Machine-learning estimates, not calculations

Q: What does ML-predicted r2SCAN meta-GGA give for S migration by the interstitial mechanism in CdTe (F-43m) (zinc-blende, charge -2)?
A: The migration barrier is 0.97 eV.

Q: What does ML-HSE06 hybrid DFT give for a nearest-neighbor Be$_{\mathrm{Ga}}$–N$_{\mathrm{i}}$ pair in indium gallium zinc oxide (P2/m) (long-range-ordered alloy)?
A: The pairing energy (Be$_{\mathrm{Ga}}^{-}$ + N$_{\mathrm{i}}^{0}$ → (Be$_{\mathrm{Ga}}$–N$_{\mathrm{i}}$)$^{-}$, positive means attraction) is 0.53 eV.

Q: What does ML-HSE06 hybrid DFT give for a nearest-neighbor Li$_{\mathrm{Zr}}$–Cl$_{\mathrm{i}}$ pair in zirconium(IV) silicate (I4$_1$/amd) (remark: shallow levels aren't counted)?
A: The ε(2+/+) − E$_v$ is 0.2 eV.

Q: What does estimated HSE06 hybrid DFT give for a nearest-neighbor Si$_{\mathrm{Zn}}$–K$_{\mathrm{i}}$ pair in wurtzite zinc monoxide (P6$_3$mc)?
A: The pairing energy (neutral defects, positive means attraction) is -1.01 eV.

Task: estimate the ML-predicted r2SCAN meta-GGA result for interstitial Ge (Ge$_{\mathrm{i}}$) diffusion in zinc blende gallium(III) antimonide (net charge 0).
Answer: migration barrier 0.66 eV

Q: What does ML-HSE06 hybrid DFT give for a nearest-neighbor Ti$_{\mathrm{Ge}}$–N$_{\mathrm{i}}$ pair in rutile germanium(IV) oxide (P4$_2$/mnm) (remark: shallow levels aren't counted)?
A: The ε(+/0) − E$_v$ is 1.89 eV.

Q: What does ML-HSE06 hybrid DFT give for a nearest-neighbor Cl$_{\mathrm{S}}$–Si$_{\mathrm{Mo}}$ pair in 2H-moly disulfide?
A: The pairing energy (Cl$_{\mathrm{S}}^{+}$ + Si$_{\mathrm{Mo}}^{2-}$ → (Cl$_{\mathrm{S}}$–Si$_{\mathrm{Mo}}$)$^{-}$, positive means attraction) is 1.43 eV.

Q: What does ML-predicted HSE06 hybrid DFT give for a nearest-neighbor S$_{\mathrm{O}}$–Na$_{\mathrm{i}}$ pair in baddeleyite-type hafnium(IV) oxide?
A: The pairing energy (S$_{\mathrm{O}}^{0}$ + Na$_{\mathrm{i}}^{0}$ → (S$_{\mathrm{O}}$–Na$_{\mathrm{i}}$)$^{0}$, positive means attraction) is 0.34 eV.

Q: What does ML-predicted HSE06 hybrid DFT give for a nearest-neighbor O$_{\mathrm{N}}$–O$_{\mathrm{i}}$ pair in hexagonal gallium mononitride?
A: The pairing energy (O$_{\mathrm{N}}^{+}$ + O$_{\mathrm{i}}^{2-}$ → (O$_{\mathrm{N}}$–O$_{\mathrm{i}}$)$^{-}$, positive means attraction) is 2.2 eV.

Task: estimate the ML-HSE06 hybrid DFT result for a nearest-neighbor Cu$_{\mathrm{i}}$–K$_{\mathrm{i}}$ pair in diamond cubic elemental silicon.
Answer: pairing energy (Cu$_{\mathrm{i}}^{+}$ + K$_{\mathrm{i}}^{+}$ → (Cu$_{\mathrm{i}}$–K$_{\mathrm{i}}$)$^{2+}$, positive means attraction) -0.2 eV

Q: What does ML-HSE06 hybrid DFT give for Re on Be's site next to interstitial Cl in wurtzite BeO (P63mc)?
A: The pairing energy (Re$_{\mathrm{Be}}^{3-}$ + Cl$_{\mathrm{i}}^{3-}$ → (Re$_{\mathrm{Be}}$–Cl$_{\mathrm{i}}$)$^{6-}$, positive means attraction) is 0.2 eV.

Task: estimate the ML-predicted HSE06 hybrid DFT result for a nearest-neighbor Sn$_{\mathrm{Si}}$–V$_{\mathrm{O}}$ pair in α-quartz silicon(IV) oxide (P3$_2$21) (remark: shallow levels aren't counted).
Answer: ε(2+/0) − E$_v$ 2.13 eV

Q: What does ML-HSE06 hybrid DFT give for a nearest-neighbor Mn$_{\mathrm{Hf}}$–Cu$_{\mathrm{i}}$ pair in hafnium zirconate (Pc) (long-range-ordered alloy) (remark: shallow levels aren't counted)?
A: The ε(2+/+) − E$_v$ is 1.39 eV.

Q: What does estimated HSE06 hybrid DFT give for a nearest-neighbor Se$_{\mathrm{N}}$–Sr$_{\mathrm{B}}$ pair in c-boron nitride?
A: The pairing energy (E$_F$ at midgap, positive means attraction) is 1 eV.

Q: What does ML-predicted HSE06 hybrid DFT give for a nearest-neighbor N$_{\mathrm{Si}}$–O$_{\mathrm{i}}$ pair in 4H-carborundum (P6$_3$mc)?
A: The pairing energy (N$_{\mathrm{Si}}^{-}$ + O$_{\mathrm{i}}^{0}$ → (N$_{\mathrm{Si}}$–O$_{\mathrm{i}}$)$^{-}$, positive means attraction) is 2.45 eV.

Task: estimate the ML-estimated HSE06 hybrid DFT result for a nearest-neighbor Cd$_{\mathrm{Si}}$–Y$_{\mathrm{Si}}$ pair in β-trisilicon tetranitride.
Answer: pairing energy (Cd$_{\mathrm{Si}}^{0}$ + Y$_{\mathrm{Si}}^{0}$ → (Cd$_{\mathrm{Si}}$–Y$_{\mathrm{Si}}$)$^{0}$, positive means attraction) 0.69 eV

Q: What does estimated r2SCAN meta-GGA give for vacancy-assisted diffusion of substitutional Y on Mg sites in rock salt magnesium monoxide (singly negative)?
A: The migration barrier is 2.81 eV.

Q: What does ML-HSE06 hybrid DFT give for a nearest-neighbor Ba$_{\mathrm{Ga}}$–N$_{\mathrm{i}}$ pair in ZB gallium monoarsenide?
A: The pairing energy (Ba$_{\mathrm{Ga}}^{-}$ + N$_{\mathrm{i}}^{-}$ → (Ba$_{\mathrm{Ga}}$–N$_{\mathrm{i}}$)$^{2-}$, positive means attraction) is -0.09 eV.

Task: estimate the ML-HSE06 hybrid DFT result for a nearest-neighbor F$_{\mathrm{O}}$–Mg$_{\mathrm{Sn}}$ pair in alpha-tin(II) oxide.
Answer: pairing energy (neutral defects, positive means attraction) 0.4 eV

Task: estimate the estimated HSE06 hybrid DFT result for Se on O's site next to a vacancy of O in beta-Ga2O3 (C2/m).
Answer: pairing energy (neutral defects, positive means attraction) 0.35 eV

Task: estimate the ML-HSE06 hybrid DFT result for P on Ge's site next to interstitial Fe in diamond-cubic Ge (Fd-3m).
Answer: pairing energy (P$_{\mathrm{Ge}}^{+}$ + Fe$_{\mathrm{i}}^{+}$ → (P$_{\mathrm{Ge}}$–Fe$_{\mathrm{i}}$)$^{2+}$, positive means attraction) -0.27 eV

Q: What does ML-predicted HSE06 hybrid DFT give for interstitial Be next to interstitial Cl in tetragonal SrTiO3 (I4/mcm)?
A: The pairing energy (Be$_{\mathrm{i}}^{2+}$ + Cl$_{\mathrm{i}}^{0}$ → (Be$_{\mathrm{i}}$–Cl$_{\mathrm{i}}$)$^{2+}$, positive means attraction) is 0.15 eV.

Task: estimate the surrogate HSE06 hybrid DFT result for a nearest-neighbor As$_{\mathrm{Zn}}$–Ga$_{\mathrm{Zn}}$ pair in zinc blende ZnTe.
Answer: pairing energy (neutral defects, positive means attraction) 1.61 eV

Q: What does estimated HSE06 hybrid DFT give for Ga on La's site next to Si on La's site in hexagonal La2O3 (P-3m1) (remark: shallow levels aren't counted)?
A: The ε(2+/+) − E$_v$ is 0.48 eV.